A fitted model's guesses for possibly hypothetical materials:

| Formula | Functional | Remark | Separation work [J m-2] |
|---|---|---|---|
| Al(111)/SrHfO3(001) (orthorhombic perovskite structure) | ML-r2SCAN+rVV10 | this method failed a lab check | 1.3 |